# Properties predicted by machine learning for possibly hypothetical materials

| Formula | Symmetry | Theory | σ$_{abs}$/V for a small spherical nanoparticle in water at λ = 400–700 nm [μm²/μm³] |
|---|---|---|---|
| AsTiTe$_{2}$ | Cmcm, no. 63 | ML-r2SCAN+rVV10 | 10.4 |
| Th3PaC4 | R-3m | ML-r²SCAN | 14.1 |